| formula | symmetry | case | theory | remark | VBM depth below vacuum [eV] |
|---|---|---|---|---|---|
| KCl | Cmcm | (010) surface plane | ML-r2SCAN+rVV10 | - | 6.32 |
| ordered Mg0.4Zn0.6Se0.2S0.8 | Imm2 | (010) surface plane | ML-r²SCAN | - | 6.43 |
| Ba2TlF5 | R3m | (11-26) surface plane | ML-r2SCAN+rVV10 | - | 5.66 |
| ZrSO5 | C2/c | (100) surface plane | ML-r²SCAN | - | 8.02 |
| SnInSiN3 | Cc | (001) surface plane | ML-r2SCAN+rVV10 | - | 4.72 |
| Au2SiSeS2 | Cmc2_1 | (100) surface plane | ML-r2SCAN+rVV10 | - | 5.89 |
| W2CuHoO8 | P2/c | (11-1) surface plane | ML-r²SCAN | 4f levels left out | 5.39 |
| Ra2AgScO4 | P4/mmm | (112) surface | ML-r²SCAN | - | 3.99 |
| CsTl3Sn4SeS5 | P21 | (100) surface | ML-r2SCAN+rVV10 | - | 4.52 |
| Ag2FeSiS4 | Pc | (010) surface | ML-r²SCAN | - | 5.42 |
| C16H28O2S2Si4 | P-1 | (001) surface | ML-r2SCAN+rVV10 | - | 4.71 |
| C6H10N8S2 | C2/c | (010) surface plane | ML-r²SCAN | - | 5.89 |
| Mg4TeS3 | R3m | (01-15) surface | ML-r2SCAN+rVV10 | - | 5.42 |
| VO2F | Cmc2_1 | (110) surface plane | ML-r2SCAN+rVV10 | - | 9.00 |
| Tl3PaCa2Te2Se4 | C2/m | (001) surface plane | ML-r2SCAN+rVV10 | - | 4.55 |
| ZnSc2Se4O12 | Pc | (230) surface plane | ML-r²SCAN | - | 6.61 |
| Al2MgGeAs4 | I-42m | (102) surface plane | ML-r²SCAN | - | 5.42 |
| KBaAgTe | P4/nmm | (110) surface | ML-r²SCAN | - | 3.56 |
| V2Ca3O8 | R-3m | (10-11) surface plane | ML-r2SCAN+rVV10 | - | 5.42 |
| Al2Se2S | C2/m | (10-1) surface plane | ML-r2SCAN+rVV10 | - | 6.26 |
| ordered Mg0.75Zn0.25O | Cmmm | (021) surface plane | ML-r²SCAN | - | 5.14 |
| LiMn2GaO6 | C2/m | (001) surface | ML-r2SCAN+U | - | 6.48 |
| PaYPb2S6 | R3 | (2-1-16) surface plane | ML-r²SCAN | - | 5.62 |
| CuBe7Zr3N9 | R-3 | (0001) surface plane | ML-r²SCAN | - | 4.24 |
| Y2O3 | R-3c | (01-12) surface plane | ML-r2SCAN+rVV10 | - | 4.88 |
| YOCl | P4/nmm | (100) surface plane | ML-r²SCAN | - | 6.28 |
| NCuZnSiS4 | Pna21 | (010) surface | ML-r²SCAN | - | 5.47 |
| GaTlTeO6 | P-31c | (21-30) surface plane | ML-r2SCAN+U | - | 7.47 |
| HgNa2S2 | P2_1/c | (100) surface plane | ML-r²SCAN | - | 4.81 |
| DyAsSe4 | P-1 | (001) surface plane | ML-r²SCAN | 4f levels left out | 6.21 |
| CuErSe2 | P2_1/c | (100) surface plane | ML-r²SCAN | 4f levels left out | 5.33 |
| NaBaPrF6 | Imm2 | (110) surface | ML-r²SCAN | 4f levels left out | 7.85 |